Surrogate-model predictions

Task: estimate the estimated r²SCAN+rVV10 result for nickel monoaluminide (110) bonded to K2NiF4-structured strontium orthotitanate (001) (remark: this method failed a lab check: a work of adhesion's change between two substrates).
Answer: ideal work of separation (W$_{sep}$) 1.05 J/m²

Task: estimate the estimated r²SCAN+rVV10 result for a lead selenide (111) (Fm-3m)/LaOS(110) (Cmce) stack.
Answer: separation work 0.9 J/m²

Task: estimate the estimated r²SCAN+rVV10 result for hafnium(0001) bonded to BaO-terminated cubic perovskite-structured barium zirconate (001) (remark: this method failed a lab check: a work of adhesion's change between two substrates).
Answer: ideal work of separation (W$_{sep}$) 1.23 J/m²

Task: estimate the estimated r²SCAN+rVV10 result for Fm-3m Au(100) on Fm-3m Co2FeAl(110).
Answer: separation work 3.35 J/m²

Task: estimate the estimated r²SCAN+rVV10 result for a PaIr$_{3}$(110) (Pm-3m)/lead titanate (100) (P4mm) stack (remark: this method failed a lab check: work of separation).
Answer: separation work 2.24 J/m²

Q: What does estimated r²SCAN+rVV10 give for an aluminum tantalate (010) (Pbcn)/SrCaGe(100) (Pnma) stack?
A: The separation work is 1.33 J/m².

Q: What does estimated r²SCAN+rVV10 give for a lead titanate (210) (P4mm)/rubidium telluride (110) (Fm-3m) stack?
A: The separation work is 0.83 J/m².

Q: What does estimated r²SCAN+rVV10 give for a cesium hexachloroplumbate(IV) (100) (Fm-3m)/Cd$_{2}$GeAs$_{4}$(001) (Pnma) stack?
A: The separation work is 0.32 J/m².

Task: estimate the estimated r²SCAN+rVV10 result for thallium(0001) bonded to rock salt-structured vanadium carbide (110) (remark: this method has passed no lab check, and failed one on pairs that react).
Answer: ideal work of separation (W$_{sep}$) 1.83 J/m²

Task: estimate the estimated r²SCAN+rVV10 result for a nickel monosilicide (001) (Pnma)/hafnium diboride (0001) (P6/mmm) stack.
Answer: separation work 4.55 J/m²

Task: estimate the estimated r²SCAN+rVV10 result for a tantalum dioxide (110) (P4$_{2}$/mnm)/osmium diphosphide (010) (Pnnm) stack (remark: this method failed a lab check: work of separation).
Answer: separation work 1.9 J/m²

Q: What does estimated r²SCAN+rVV10 give for I41/amd Sn(100) on Fddd Ag2SO4(011) (remark: this method failed a lab check: work of separation)?
A: The separation work is 0.89 J/m².